{"compound": "tetragonal ZnSe2", "space_group": "P4_2/m", "method": "ML-r2SCAN+rVV10 and r2SCAN", "total integrated IR intensity [km/mol]": 384}